Estimated by a model fitted to DFT

| Formula | Method | Work of separation [J/m2] |
|---|---|---|
| orthorhombic SrCaSn(100) grown on cubic MgTe2(100) | ML-predicted r2SCAN+rVV10 | 1.97 |
| cubic Yb(111) grown on MAX-phase V2GaC(0001) | ML-predicted r2SCAN+rVV10 | 2.67 |
| Cmcm Nb2B3(010) on Pmmn Ag3Sn(001) | ML-predicted r2SCAN+rVV10 | 3.03 |
| orthorhombic YSi(001) grown on hexagonal Co(0001) | ML-predicted r2SCAN+rVV10 | 2.8 |